{"formula": "AgTa0.75Nb0.25O3/LaGaO3 heterojunction, coherently strained to (001)-oriented SrTiO3", "xc": "an ML model of a dielectric-dependent hybrid + spin-orbit coupling", "remark": "this method failed a lab check", "hole barrier from the first layer into the second [eV]": 0.85}
{"formula": "SrHfO3/BaSnO3 on CaTiO3(001)", "xc": "an ML model of a dielectric-dependent hybrid + spin-orbit coupling", "remark": "this method failed a lab check", "hole barrier from the first layer into the second [eV]": 0.34}
{"formula": "SrZr0.25Ti0.75O3/KTaO3 heterojunction, coherently strained to (001)-oriented BiLuO3", "xc": "an ML model of a dielectric-dependent hybrid + spin-orbit coupling", "remark": "this method failed a lab check", "hole barrier from the first layer into the second [eV]": 0.14}
{"formula": "BiSc0.75In0.25O3/PbSn0.25Ti0.75O3 on BiSc0.75In0.25O3(001)", "xc": "an ML model of a dielectric-dependent hybrid + spin-orbit coupling", "remark": "this method failed a lab check", "hole barrier from the first layer into the second [eV]": -0.11}
{"formula": "LaAl0.75Sc0.25O3/Ca0.5Pb0.5SnO3 heterojunction, coherently strained to (001)-oriented AgNbO3", "xc": "an ML model of a dielectric-dependent hybrid + spin-orbit coupling", "remark": "this method failed a lab check", "hole barrier from the first layer into the second [eV]": -0.76}
{"formula": "LaAl0.75Sc0.25O3/NaTaO3 on KNbO3(001)", "xc": "an ML model of a dielectric-dependent hybrid + spin-orbit coupling", "remark": "this method failed a lab check", "hole barrier from the first layer into the second [eV]": 0.09}
{"formula": "KNbO3/La0.5Y0.5ScO3 heterojunction, coherently strained to (001)-oriented Ba0.5Pb0.5HfO3", "xc": "an ML model of a dielectric-dependent hybrid + spin-orbit coupling", "remark": "this method failed a lab check", "hole barrier from the first layer into the second [eV]": 0.42}
{"formula": "BaSnO3/CaSnO3 heterojunction, coherently strained to (001)-oriented SrTiO3", "xc": "an ML model of a dielectric-dependent hybrid + spin-orbit coupling", "remark": "this method failed a lab check", "hole barrier from the first layer into the second [eV]": 0.14}
{"formula": "LaGaO3/SrZr0.25Sn0.75O3 heterojunction, coherently strained to (001)-oriented NdScO3", "xc": "an ML model of a dielectric-dependent hybrid + spin-orbit coupling", "remark": "this method failed a lab check", "hole barrier from the first layer into the second [eV]": 0.63}
{"formula": "β-AlIn0.25Ga0.75O3/β-Al0.25In0.25Ga1.5O3 heterojunction, coherently strained to (010)-oriented β-Al0.5Ga1.5O3", "xc": "an ML model of a dielectric-dependent hybrid + spin-orbit coupling", "remark": "this method failed a lab check", "hole barrier from the first layer into the second [eV]": -0.10}
{"formula": "YInO3/NaTa0.5Sb0.5O3 on SrTiO3(001)", "xc": "an ML model of a dielectric-dependent hybrid + spin-orbit coupling", "remark": "this method failed a lab check", "hole barrier from the first layer into the second [eV]": 0.85}
{"formula": "LaGa0.75Sc0.25O3/Ba0.5Pb0.5Zr0.5Ge0.5O3 heterojunction, coherently strained to (001)-oriented SrSnO3", "xc": "an ML model of a dielectric-dependent hybrid + spin-orbit coupling", "remark": "this method failed a lab check", "hole barrier from the first layer into the second [eV]": -0.44}
{"formula": "BiScO3/LaAl0.25Sc0.75O3 heterojunction, coherently strained to (001)-oriented SrTiO3", "xc": "an ML model of a dielectric-dependent hybrid + spin-orbit coupling", "remark": "this method failed a lab check", "hole barrier from the first layer into the second [eV]": 1.00}
{"formula": "NaSbO3/CaZrO3 heterojunction, coherently strained to (001)-oriented PbGeO3", "xc": "an ML model of a dielectric-dependent hybrid + spin-orbit coupling", "remark": "this method failed a lab check", "hole barrier from the first layer into the second [eV]": -0.60}
{"formula": "Ba0.5Pb0.5Hf0.5Ti0.5O3/KTaO3 on La0.5Y0.5ScO3(001)", "xc": "an ML model of a dielectric-dependent hybrid + spin-orbit coupling", "remark": "this method failed a lab check", "hole barrier from the first layer into the second [eV]": 0.71}
{"formula": "SrSn0.5Ge0.5O3/K0.5Ag0.5NbO3 heterojunction, coherently strained to (001)-oriented KTaO3", "xc": "an ML model of a dielectric-dependent hybrid + spin-orbit coupling", "remark": "this method failed a lab check", "hole barrier from the first layer into the second [eV]": -0.58}